Machine-learning estimates, not calculations

Q: What does ML-r2SCAN+rVV10 give for Rh(001) on SrVO3(110) (cubic perovskite structure) (remark: this method has passed no lab check, and failed one on pairs that react)?
A: The work of separation W_sep is 1.76 J/m².

Q: What does ML-r2SCAN+rVV10 give for Co₂MnSi(110) (Fm3̄m) deposited on KNiF₃(100) (Pm3̄m) (remark: this method failed a lab check: work of separation)?
A: The work of separation W_sep is 1.1 J/m².

Task: estimate the ML-r2SCAN+rVV10 result for Cu₃TaSe₄(100) (P4̄3m) deposited on PdS₂(001) (Pbca).
Answer: work of separation W_sep 0.58 J/m²

Q: What does ML-r2SCAN+rVV10 give for CaWO₄(001) (I4₁/a) deposited on SrMnO₃(100) (Pm3̄m)?
A: The work of separation W_sep is 1.73 J/m².

Task: estimate the ML-r2SCAN+rVV10 result for NiB(110) (Cmcm) deposited on CuI(110) (F4̄3m) (remark: this method failed a lab check: work of separation).
Answer: work of separation W_sep 1.32 J/m²

Task: estimate the ML-r2SCAN+rVV10 result for CuAu(001) (P4/mmm) deposited on K₃Bi(0001) (P6₃/mmc) (remark: this method failed a lab check: work of separation).
Answer: work of separation W_sep 1.15 J/m²

Task: estimate the ML-r2SCAN+rVV10 result for V₃Sb(100) (Pm3̄n) deposited on ZrO₂(001) (P4₂/nmc) (remark: this method failed a lab check: work of separation).
Answer: work of separation W_sep 2.23 J/m²

Q: What does ML-r2SCAN+rVV10 give for P42/nmc Zn3P2(001) on Pmc21 InGaN2(100) [wurtzite (11-20)]?
A: The work of separation W_sep is 1.44 J/m².

Task: estimate the ML-r2SCAN+rVV10 result for V₂AlC(101̄0) (P6₃/mmc) deposited on Bi₃Se₄(0001) (R3̄m).
Answer: work of separation W_sep 1.27 J/m²

Q: What does ML-r2SCAN+rVV10 give for NiSi(001) (Pnma) deposited on WP₂(021) (Cmc2₁)?
A: The work of separation W_sep is 2.69 J/m².

Task: estimate the ML-r2SCAN+rVV10 result for GaSb(111)B (F4̄3m) deposited on MoSe₂(0001) (P6₃/mmc).
Answer: work of separation W_sep 0.25 J/m²

Task: estimate the ML-r2SCAN+rVV10 result for Bi₂Ru₂O₇(111) (Fd3̄m) deposited on Bi₃Se₄(0001) (R3̄m).
Answer: work of separation W_sep 0.66 J/m²

Task: estimate the ML-r2SCAN+rVV10 result for Pb(111) on diamond-type C(001) (remark: this method failed its lab check).
Answer: work of separation W_sep 1.35 J/m²

Task: estimate the ML-r2SCAN+rVV10 result for R-3m B13C2(01-12) on I-4 Zr3Te(110).
Answer: work of separation W_sep 5.47 J/m²

Q: What does ML-r2SCAN+rVV10 give for Fd-3m TiW(110) [bcc (110)] on R-3m HgIn(11-20)?
A: The work of separation W_sep is 2.45 J/m².

Q: What does ML-r2SCAN+rVV10 give for BaSiN₂(010) (Cmce) deposited on SrN₂O₆(110) (Pa3̄)?
A: The work of separation W_sep is 0.54 J/m².